Estimates for ideal, clean interfaces

With estimated r²SCAN+rVV10, we obtain for NiAl(110)/Si-terminated A15-type Mo$_3$Si(110) (remark: this method has passed no lab check, and failed one on pairs that react) a work of separation of 3.06 J/m². Calculations on Im$\bar{3}$m Na(110) on a P6/mmm FeSn(0001) substrate with estimated r²SCAN+rVV10 yield a work of separation of 1.31 J/m². With estimated r²SCAN+rVV10, we obtain for Fm$\bar{3}$m LaH$_2$(110) on a Pm$\bar{3}$m HfIr$_3$(100) substrate a work of separation of 2.55 J/m². With estimated r²SCAN+rVV10, we obtain for I4/mmm ZrH2(112) on Fm-3m Co2FeAl(110) a work of separation of 2.76 J/m². Calculations on Ru(0001)/CuAl2-type Mo$_2$B(101) with estimated r²SCAN+rVV10 (remark: this method has passed no lab check, and failed one on pairs that react) yield a work of separation of 5.1 J/m². Calculations on Fm$\bar{3}$m Al(100) on a P2$_1$3 PdGa(100) substrate with estimated r²SCAN+rVV10 yield a work of separation of 2.16 J/m². With estimated r²SCAN+rVV10, we obtain for Fddd TiSi$_2$(001) on a R3m MoS$_2$(0001) substrate (remark: this method failed a lab check: work of separation) a work of separation of 0.68 J/m². With estimated r²SCAN+rVV10, we obtain for Pa$\bar{3}$ CuS$_2$(100) on a P2$_1$/m HfTe$_3$(001) substrate a work of separation of 0.31 J/m².